Formula & Space group & Theory & Lowest-energy plasmon [eV] \\
\hline
Ca$_{2}$La$_{4}$As$_{3}$N$_{2}$ & I4/mmm & ML-r2SCAN+rVV10 & 1.4 \\
Ti$_{10}$AlSbW$_{2}$N$_{14}$ & P6$_{3}$mc & ML-r2SCAN & 13.3 \\
Ni$_{2}$HfGe & Cmcm & ML-r2SCAN & 18.1 \\
Y$_{5}$GeGa$_{2}$ & Pbam & ML-r2SCAN & 13.6 \\
Zr$_{6}$Ir$_{2}$Ga & Immm & ML-r2SCAN & 16.2 \\
SrMgIn$_{3}$GaAu$_{6}$ & P4/n & ML-r2SCAN & 10.3 \\
SrNi$_{3}$Si$_{2}$ & P6/mmm & ML-r2SCAN & 15.8 \\
Te$_{2}$Bi & P3m1 & ML-r2SCAN & 10.7 \\
CaLaNiPd & Amm2 & ML-r2SCAN & 9.9 \\
Hf10Al3P3 & P-62m & ML-r2SCAN & 18.4 \\
Sc2Rh4ZnSn & R-3m & ML-r2SCAN & 13.4 \\
Ta$_{2}$V$_{2}$C$_{3}$ & C2/m & ML-r2SCAN & 23.1 \\